Estimates, from a fitted model

# ML-estimated index n
Rb2CoH4: 1.69
Zn7Mo9CO27: 2.39
GeH4CoF3: 1.59
Cu1.9Ni0.1O: 2.81
selenium hexafluoride (SeF6): 1.33
RbTi2BiO6: 2.32
K2Sr(CO3)2: 1.56
Cd0.986S0.5663Te0.1887Sb0.259: 2.81
orthorhombic NH4PbBr3 (No. 62): 2.01
CaH4TeO6: 1.68
Zr3SnO8: 2.16
Na6Dy21Se34Cl: 2.69
CuF5C5N4: 1.52
Mg0.0789Zn0.9071Bi0.259Te0.755: 3.19
ordered Si0.5Sn0.5O2: 1.79
W0.2P0.8F5: 1.33
Tl0.05Cs1.95HfW3O12: 2.06
LiFeGe3O8: 1.91
terbium trihydride (TbH3): 2.77
Nd2Sb6H6O15: 1.98
CoH4CVO4: 1.83
Mn0.2Ga0.8CuO2: 2.31
Ba0.1Sr0.475Zr0.9Mn0.525O3: 2.05
ZnGeSb2: 3.72